Task: estimate the ML-r²SCAN+rVV10 result for Im3̄m Nb(110)/I4/mcm CoSn₂(100) (remark: this method failed a lab check).
Answer: work of separation 2.91 J m-2

Task: estimate the ML-r²SCAN+rVV10 result for P-421c Pd4S(100) on P-3m1 Ba5Ta4O15(0001) (remark: this method failed a lab check).
Answer: work of separation 1.08 J m-2

Task: estimate the ML-r²SCAN+rVV10 result for I4̄3m Ca₄Al₆O₁₃(100)/I23 Bi₁₂GeO₂₀(100) (remark: this method failed a lab check).
Answer: work of separation 1.24 J m-2

Task: estimate the ML-r²SCAN+rVV10 result for Fd3̄m ZnRh₂O₄(110)/Fd3̄m Si(111), lattice match 3 (remark: this method failed a lab check).
Answer: work of separation 3.59 J m-2

Task: estimate the ML-r²SCAN+rVV10 result for F-43m YNiBi(110) on I4/mmm Ba4Sb2O(001) (remark: this method failed a lab check).
Answer: work of separation 0.89 J m-2

Q: What does ML-r²SCAN+rVV10 give for P3₂21 SiO₂(011̄1)/Pnnm FeSe₂(010) (remark: this method failed a lab check)?
A: The work of separation is 1.02 J m-2.

Task: estimate the ML-r²SCAN+rVV10 result for I4/mmm Bi₂O₂Te(103)/Fm3̄m Cu(111) (remark: this method failed a lab check).
Answer: work of separation 1.45 J m-2

Task: estimate the ML-r²SCAN+rVV10 result for P3̄m1 Ni₂In₃(0001)/R3̄m Al₄C₃(0001) (remark: this method failed a lab check).
Answer: work of separation 0.93 J m-2

Task: estimate the ML-r²SCAN+rVV10 result for Fm3̄m Rb₂O(111)/Fd3̄m Ge(100) (remark: this method failed a lab check).
Answer: work of separation 0.53 J m-2

Q: What does ML-r²SCAN+rVV10 give for P6₃/mmc MoTe₂(0001)/I4/m Ta₄N₅(001) (remark: this method failed a lab check)?
A: The work of separation is 0.90 J m-2.

Task: estimate the ML-r²SCAN+rVV10 result for Pnma BaCeO₃(001)/6H SiC(0001)B (remark: this method failed a lab check).
Answer: work of separation 2.62 J m-2

Q: What does ML-r²SCAN+rVV10 give for Im3̄m Li(110)/Fm3̄m RbF(100) (remark: this method failed a lab check)?
A: The work of separation is 0.37 J m-2.

Task: estimate the ML-r²SCAN+rVV10 result for P6₃/mmc Mo₂GaC(0001)/P3̄m1 MgAl₂C₂(0001) (remark: this method failed a lab check).
Answer: work of separation 2.78 J m-2

Q: What does ML-r²SCAN+rVV10 give for Fm3̄m Rh(111)/Fm3̄m Cu(100), lattice match 2 (remark: this method failed a lab check)?
A: The work of separation is 4.04 J m-2.

Task: estimate the ML-r²SCAN+rVV10 result for Pm3̄m MgAg(100)/I4̄2d CaGeN₂(110) (remark: this method failed a lab check).
Answer: work of separation 1.66 J m-2

Task: estimate the ML-r²SCAN+rVV10 result for Fm3̄m LiBr(100)/I222 Ag₂BaSnSe₄(100) (remark: this method failed a lab check).
Answer: work of separation 0.21 J m-2

Task: estimate the ML-r²SCAN+rVV10 result for R3̄m Ba₂NF(011̄2)/P3̄m1 CaMg₂N₂(0001) (remark: this method failed a lab check).
Answer: work of separation 0.63 J m-2

Task: estimate the ML-r²SCAN+rVV10 result for C2/c Y₂SiO₅(111̄)/P3₂21 SiO₂(101̄0) (remark: this method failed a lab check).
Answer: work of separation 2.70 J m-2

Q: What does ML-r²SCAN+rVV10 give for P42/mnm V8N(110) on Pm-3m NbRh3(100) (remark: this method failed a lab check)?
A: The work of separation is 5.79 J m-2.

Q: What does ML-r²SCAN+rVV10 give for I4₁/amd Sn(110)/P4₂/ncm AuBr(001) (remark: this method failed a lab check)?
A: The work of separation is 0.26 J m-2.

Task: estimate the ML-r²SCAN+rVV10 result for P2/c YTaO₄(001)/Fm3̄m Xe(110) (remark: this method failed a lab check).
Answer: work of separation 0.17 J m-2

Task: estimate the ML-r²SCAN+rVV10 result for P2₁/c LaVO₄(010)/I4/mcm BaTe₂(112) (remark: this method failed a lab check).
Answer: work of separation 0.71 J m-2

Q: What does ML-r²SCAN+rVV10 give for Pnma Tl₂BeF₄(001)/P6₃/mmc Ti₃AlC₂(0001) (remark: this method failed a lab check)?
A: The work of separation is 2.20 J m-2.

Q: What does ML-r²SCAN+rVV10 give for Ia3̄ Sc₂O₃(100)/P31c Si₃N₄(101̄0) (remark: this method failed a lab check)?
A: The work of separation is 2.77 J m-2.